| Crystal | Symmetry | Method | n |
|---|---|---|---|
| LiAl2O6H6Br | P21/c, no. 14 | ML-HSE06 hybrid DFT | 1.559 |
| Sc2Ge6Bi4S15 | Pm, no. 6 | ML-HSE06 hybrid DFT | 3.22 |
| Mo3Cr4AlLa5O24 | P-3m1, no. 164 | ML-r²SCAN+U and HSE06 | 2.25 |
| Bi2NiTlO6 | R3 | ML-r²SCAN+U and HSE06 | 2.66 |
| MgSr3SbO6 | R-3c | ML-HSE06 hybrid DFT | 1.96 |
| Al3BeSiN5 | P2/m, no. 10 | ML-r²SCAN, of the electrons alone, at long wavelengths | 2.06 |
| TaMg2Sr6Ge3N11 | Pnna, no. 52 | ML-HSE06 hybrid DFT | 2.20 |
| Te11MoO36 | Pmmm | ML-HSE06 hybrid DFT | 2.05 |
| BeZn3Te4 | P-43m | ML-HSE06 hybrid DFT | 2.69 |
| Ba4SnS5 | I4/m | ML-HSE06 hybrid DFT | 2.33 |
| Ga2Sb2Pb4S3O9 | Imma | ML-r2SCAN meta-GGA | 2.59 |
| SrTaCr2O6 | P-1 | ML-r²SCAN+U and HSE06 | 2.10 |
| yttrium oxyorthogermanate | C2/c, no. 15 | ML-r2SCAN meta-GGA | 1.85 |
| Al4CdAs4S | R3m, no. 160 | ML-r2SCAN meta-GGA | 2.78 |
| Al2RbSiTe5 | R32, no. 155 | ML-HSE06 hybrid DFT | 2.41 |
| K2Mg2AsP | P4mm | ML-r²SCAN and r²SCAN+rVV10 | 2.38 |
| Sn2Ga3Al9BeMgSb16 | C2, no. 5 | ML-r²SCAN, of the electrons alone, at long wavelengths | 3.45 |
| Pb4Zr3PdO12 | Cm | ML-HSE06, of the electrons alone, at long wavelengths | 2.37 |
| aluminum orthovanadate | Imma, no. 74 | ML-HSE06 hybrid DFT | 2.03 |
| GaAlYCa2BS8 | P4/nbm, no. 125 | ML-HSE06 hybrid DFT | 2.27 |
| Pd3V2Se8 | Pbam, no. 55 | ML-r2SCAN meta-GGA | 3.86 |
| sodium niobium oxide | Cmcm, no. 63 | ML-HSE06 hybrid DFT | 2.17 |
| CsBiO3 | Pmc21, no. 26 | ML-HSE06 hybrid DFT | 1.93 |
| Cs2FeO2 | Pbcn | ML-r2SCAN meta-GGA | 1.91 |
| Al7MgCa2Li3P10 | F-43m, no. 216 | ML-r²SCAN and r²SCAN+rVV10 | 2.69 |
| AlSc6BO12 | C2, no. 5 | ML-r2SCAN meta-GGA | 2.01 |
| Sr6Si3SnO14 | Amm2, no. 38 | ML-r²SCANh, of the electrons alone, at long wavelengths | 1.72 |
| Cr2GeO5 | Cc, no. 9 | ML-HSE06 hybrid DFT | 2.11 |
| Bi2InCuO8 | C2/c, no. 15 | ML-r2SCAN meta-GGA | 3.08 |
| copper(II) fluorosulfate | P21/c, no. 14 | ML-HSE06 hybrid DFT | 1.539 |
| PtLaAsO6 | P-31c, no. 163 | ML-r²SCAN and HSE06 | 2.07 |
| Ag3TaS4 | P-43m | ML-r²SCAN and r²SCAN+rVV10 | 2.15 |